Estimated by a model fitted to DFT

When Fm-3m Co2MnAl(111) on Fd-3m Si(111) is calculated with ML-estimated r²SCAN+rVV10 (remark: this method failed a lab check: work of separation), the work of separation is 4.75 J/m2.